Throughout this document, values are a machine-learned model's estimates of what the named functional would produce, not calculations or measurements. Some random noise has been added.

Q: What is the ML-estimated HSE06 neutral-pair binding energy for the 1NN complex of one N atom in an interstitial position with the Ni_i defect in GaSb (F-43m)? A: 1.9 eV.
Within the ML-estimated HSE06 approximation, the binding energy for one N atom in an interstitial position directly beside an interstitial Au atom in La2O3 (P-3m1) (remark: all defects neutral) takes the value about 1.7 eV.
The ML-estimated HSE06 data give the binding energy (drop in energy from two distant neutral defects to one neutral pair) for S on the O sublattice with one B atom in place of a host Ge atom as its nearest neighbour in rutile GeO2 as 2.1 eV.
In the case of the 1NN complex of a single S interstitial with one Mn atom in an interstitial position in wurtzite AlN, the binding energy (energy released when two neutral defects form a neutral pair) from ML-estimated HSE06 is 3.1 eV.
Question: For Cl at an interstitial site captured by a vacancy on the Ti sublattice in SrTiO3, what is the binding energy (cost of moving the two defects far apart, all species neutral) in ML-estimated HSE06? Answer: about 4.1 eV.
The value we adopt for the ML-estimated HSE06 neutral-pair binding energy (positive when the pair is more stable than its separate neutral parts) of MgO (Fm-3m) with a single Bi atom replacing Mg sitting right next to a single Ag atom replacing Mg is 5.3 eV.
For the nearest-neighbour pair of the C-on-S substitution and an interstitial O atom in bulk 2H-MoS2, the pair stabilization energy (energy saved by combining two neutral defects into a neutral complex) expected from ML-estimated HSE06 is 2.6 eV.
Applied to one Bi atom in place of a host Mo atom next to the Mo vacancy in monolayer MoSe2, ML-estimated HSE06 gives the pair binding energy (energy of the isolated neutral defects minus that of the neutral pair) as about 1.78 eV.
Modelling a defect pair in SiC (F-43m) with the Sc interstitial next to an interstitial Li atom with ML-estimated HSE06, one finds that the pair dissociation energy (energy needed to split the neutral pair into isolated neutral defects) is about 1.0 eV.
